# Machine-learning estimates for real and hypothetical materials (not first-principles results)

We ran ML-DFT (r2SCAN) on Pd4RhAl (I422) and found that its mean interband ε2 from 800 to 2500 nm is 56.2.
When the lanthanum platinum arsenide LaPtAs (F-43m) is calculated with ML-DFT (r2SCAN), the mean interband ε2 from 800 to 2500 nm is 13.6.
When La₂Pd₂O₆Sb (Amm2) is calculated with ML-DFT (r2SCAN), the mean interband ε2 from 800 to 2500 nm is 1.7.
When the Pd-Ga compound Pd₅Ga (Cmcm) is calculated with ML-DFT (r2SCAN), the mean interband ε2 from 800 to 2500 nm is 49.8.
When La4Ag3Sn (I4/mmm) is calculated with ML-DFT (r2SCAN), the mean interband ε2 from 800 to 2500 nm is 32.5.
We ran ML-DFT (r2SCAN) on the Pd-Cu-Bi compound Pd₄Cu₃Bi₂ (C2/m) and found that its mean interband ε2 from 800 to 2500 nm is 37.3.
We ran ML-DFT (r2SCAN) on the nickel rhodium boride NiRhB (Pnma) and found that its mean interband ε2 from 800 to 2500 nm is 47.5.
We ran ML-DFT (r2SCAN) on the Nb-Ga-In compound Nb₁₄GaIn (P4/mmm) and found that its mean interband ε2 from 800 to 2500 nm is 59.4.
We ran ML-DFT (r2SCAN) on Mg5Rh6Si (Immm) and found that its mean interband ε2 from 800 to 2500 nm is 23.3.
When La₈Si₅P (I-4) is calculated with ML-DFT (r2SCAN), the mean interband ε2 from 800 to 2500 nm is 21.0.
When Zr4C2SbS (P-6m2) is calculated with ML-DFT (r2SCAN), the mean interband ε2 from 800 to 2500 nm is 34.9.
We ran ML-DFT (r2SCAN) on the Ca-Ni-Pt-In compound Ca₂NiPtIn (Imm2) and found that its mean interband ε2 from 800 to 2500 nm is 25.1.
When Au₃SeF (P6₃/mmc) is calculated with ML-r2SCAN+rVV10, the mean interband ε2 from 800 to 2500 nm is 7.3.
When the calcium rhodium indium antimonide Ca₂Rh₄In₃Sb (P-4m2) is calculated with ML-DFT (r2SCAN), the mean interband ε2 from 800 to 2500 nm is 42.7.
We ran ML-DFT (r2SCAN) on Mg2Cu3In (P63/mmc) and found that its mean interband ε2 from 800 to 2500 nm is 46.2.
When ZrTi₃As₂P₂ (P3m1) is calculated with ML-DFT (r2SCAN), the mean interband ε2 from 800 to 2500 nm is 35.1.
We ran ML-DFT (r2SCAN) on Ti6Al (R-3) and found that its mean interband ε2 from 800 to 2500 nm is 47.3.
We ran ML-DFT (r2SCAN) on La2NiGe (Amm2) and found that its mean interband ε2 from 800 to 2500 nm is 33.0.
We ran ML-DFT (r2SCAN) on the Zr-Ni-Ga compound Zr₂NiGa₃ (Cm) and found that its mean interband ε2 from 800 to 2500 nm is 32.2.
We ran ML-DFT (r2SCAN) on Rh3GaAl2 (P4/mmm) and found that its mean interband ε2 from 800 to 2500 nm is 19.5.
We ran ML-DFT (r2SCAN) on the ruthenium cobalt arsenide RuCoAs (P-62m) and found that its mean interband ε2 from 800 to 2500 nm is 37.7.
When Ba3Y9Nb6Al10Pd3 (P-3m1) is calculated with ML-DFT (r2SCAN), the mean interband ε2 from 800 to 2500 nm is 36.6.
We ran ML-DFT (r2SCAN) on the Nb-Cu-Hg compound NbCu₂Hg₂ (P-6m2) and found that its mean interband ε2 from 800 to 2500 nm is 33.7.
We ran ML-DFT (r2SCAN) on Mn₂Zn₂RhAgAl₂ (Pm) and found that its mean interband ε2 from 800 to 2500 nm is 31.4.
We ran ML-DFT (r2SCAN) on the Zn-Ga-Al compound Zn₆GaAl (P4/mmm) and found that its mean interband ε2 from 800 to 2500 nm is 33.1.
When the Sc-Ti-Rh-Pt compound ScTiRhPt (F-43m) is calculated with ML-DFT (r2SCAN), the mean interband ε2 from 800 to 2500 nm is 26.6.
When chrisstanleyite (Ag₂Pd₃Se₄) is calculated with ML-DFT (r2SCAN), the mean interband ε2 from 800 to 2500 nm is 21.6.
We ran ML-DFT (r2SCAN) on MoIr6WN8 (Cmm2) and found that its mean interband ε2 from 800 to 2500 nm is 23.9.
We ran ML-DFT (r2SCAN) on the Ho-Ag-Mn compound Ho₃Ag₃Mn₈ (Immm) and found that its mean interband ε2 from 800 to 2500 nm is 39.0.
When the Cu-Ag-Ru-Au compound Cu₇AgRu₂Au₄ (Imma) is calculated with ML-DFT (r2SCAN), the mean interband ε2 from 800 to 2500 nm is 54.5.
When the Ba-Ca compound BaCa (P4/nmm) is calculated with ML-DFT (r2SCAN), the mean interband ε2 from 800 to 2500 nm is 28.5.
When the Sc-Ni-Ru compound Sc₆NiRu (I4/mmm) is calculated with ML-DFT (r2SCAN), the mean interband ε2 from 800 to 2500 nm is 33.9.